C6H24Br2N4O2 (space group P21/c) by ML-HSE06 → predicted band gap 6.4 eV
ScIrSe3 (space group Pnma) by ML-r²SCAN → r2SCAN-BTE orientationally averaged lattice thermal conductivity at 300 K in the isotopically pure limit 5 W/m·K
Ga2Te3 (space group Imm2) by ML-r2SCAN+rVV10 → electron effective mass 0.26 m_e
alpha-cuprous tetrachloroaluminate, sulfur-for-chlorine substitution (S(Cl)) by an ML model of the study of a defect (r2SCAN+rVV10, against HSE06's band edges) (remark: further charges may be stable) → formation energy of the defect with the Fermi level at mid-gap, under growth conditions that favour it 1.0 eV
Rb2Ba(SeO3)2 (space group R-3m) by ML-r²SCAN → formation energy per atom -1.8 eV per atom
interface of InxGa1−xN (x = 0.1875) with AlxGa1−xN (x = 0.6875) grown on GaN(10−10) by ML-HSE06+SOC (remark: this method failed a lab check) → valence band offset of the first layer with respect to the second layer 0.6 eV
intermetallic HfRhIrSn (space group I-4m2) by ML-r²SCAN → formation energy per atom -0.8 eV per atom
Rh7Co2 (space group P-31m), (2-1-12) surface by ML-r2SCAN+rVV10 → workfunction 5.0 eV
amorphous Ir46B54 by ML-r²SCAN (remark: a learned potential made the glass) → density (d) 13.8 g/cm^3
amorphous Si–La–Al–O–N (15.9 at.% Si, 14.7 at.% La, 9.2 at.% Al, 45.1 at.% O and 15 at.% N) by ML-r2SCAN+rVV10 (remark: a learned potential made the glass) → density (d) 4.4 g/cm^3
cesium lithium uranium sulfide CsLiUS3 (space group Cmcm) by ML-r2SCAN+rVV10 → shear modulus G 21 GPa
amorphous Al36Sc24Er21Mg19 oxide by ML-r²SCAN (remark: a learned potential made the glass) → formation energy per atom (ΔEf) -3.2 eV per atom
Ba3Er2Ir12O36 (space group R-3m) by ML-r²SCAN → formation energy per atom -1.4 eV per atom
InLa7O12 (space group P-1), C on O's site by ML-r2SCAN with HSE06 band edges (remark: further charges may be stable) → (0/−) level relative to the valence band maximum 3.1 eV
AgRhSnS4 (space group Imma) by ML-DD-r2SCANH with spin-orbit coupling → predicted band gap 1.6 eV
scandium gallium arsenide Sc5Ga2As (space group Amm2) by ML-r²SCAN → bulk modulus K 82 GPa
CuBSe2 (110) on a CuInSe2 (101) substrate by ML-r2SCAN+rVV10 (remark: this method failed a lab check) → work of separation per unit area 0.4 J/m^2
Ni6Cu5Si (space group Cmmm) by ML-r²SCAN → formation energy per atom -0.1 eV per atom
lithium gold boride Li2Au3B (space group P4332) by ML-r²SCAN → predicted band gap 0.0 eV
AgYF4 (space group Pnma) by ML-r²SCAN (remark: without LO-TO splitting) → top zone-centre optical mode 465 cm-1
K2La4Al3Ce2MoO18 (space group P-3) by ML-HSE06 → predicted band gap 1.5 eV
Ta2Ti3Be2Bi2O18 (space group P-1) by ML-HSE06 → predicted band gap 2.7 eV
rhodium zinc phosphide RhZnP (space group Pnma), (001) surface by ML-r²SCAN → workfunction 4.5 eV
YCuO2 (11-20) contacted by Ti3InN (100) by ML-r2SCAN+rVV10 with HSE06 band edges (remark: this method failed a lab check) → electron injection barrier 1.5 eV